Estimates, from a fitted model

ML-estimated thermal conductivity κ [W/mK]:
Rb₃Al₂In₂Ag₁₅Te₁₅ is 0.210
Er₁.₈₉Ca₃.₁₁Ge₄ is 7.3
GaBrO is 4.62
Zr0.71Ti0.29CoSb (F-43m) is 12.1
Na₂ZrTeO₆ is 3.73
KPd₂F₅ (Imma) is 2.62
CuCo0.6Sn1.4S4 is 1.04
Ca₂Fe₁₂P₇ is 3.69
Yb₄Fe₂₃Ni₆ is 19.7
Ba₄NdAl₃O₁₀ is 1.37
SnO₁.₇Se₀.₃ is 12.4
IrSb2.1Ga0.9 is 4.78
Si₀.₀₂Ge₀.₉₈ is 16.8
Sc5Te7 is 1.75
As6Ba2MoNi4 is 7.5
SmEuZr₂O₇ is 2.10
Dy3GdAg4O10 (Cm) is 1.93
Cu₃NbS₃.₈₈Se₀.₁₂ is 3.70
Nb₃FeS₁₀ is 2.37
Eu0.7La0.3Pd3 is 18.0
Hg0.95Be0.05O is 1.79
LaSeCl is 1.45
RbLi₉Te₅ is 2.08
Sr7Ga2Cu2Sb8 is 1.15
V₄Ba₉Cl₂O₁₈ is 1.50
NiP2S2 is 7.5
TiMnSb (Fddd) is 7.5
Na₁.₅Li₀.₅O is 5.9
Na₂LiGaP₂ is 2.66
YAgBiSbTe₅ is 0.62
NaErF4 is 4.20
Hf4SiC3 is 28.5